ML estimates for real and hypothetical materials (not first-principles results)

ML-r2SCAN run on AuCs2AlS6 (C2/c), at T = 300 K finished: isotopically pure lattice thermal conductivity = 0.57 W/(m K)
ML-r²SCAN+rVV10 with HSE06 band edges run on trigonal SiO2(10-10) with an orthorhombic InS(010) overlayer finished: VBO (film − the substrate) = 3.25 eV
ML-r²SCAN+rVV10 run on Ba(110)/orthorhombic perovskite-structured YAlO3(001) interface (remark: this method failed a lab check) finished: W_sep = 1.15 J m⁻²
ML-r²SCAN+rVV10 run on a-Zr–Ti–O–N (24.6 at.% Zr, 12.6 at.% Ti, 39.6 at.% O and 23.2 at.% N) (remark: a learned potential made the glass) finished: mass density = 5.18 g/cm^3